Ca2AlNbO6 (#225), Va_Ca migration, ion charge: 2, path: the easiest; ML-r²SCAN on a learned potential's paths; migration energy ΔE_m 3.4 eV